Machine-learning estimates (not simulated directly).

monolayer ZrS3 on VS2 by ML-r2SCAN+rVV10 with HSE06 band edges (remark: this method failed a lab check) → electron barrier height 0.9 eV
Sn(100)/single-layer HfS2 contact by ML-r2SCAN+rVV10 with HSE06 band edges (remark: this method failed a lab check) → electron barrier height 0.3 eV
Ta2Se/single-layer MoSSe (Se side down) contact by ML-r2SCAN+rVV10 with HSE06 band edges (remark: this method failed a lab check) → electron barrier height 0.4 eV
monolayer WSi2N4 on Pd(111) by ML-r2SCAN+rVV10 with HSE06 band edges (remark: this method failed a lab check) → electron barrier height 1.3 eV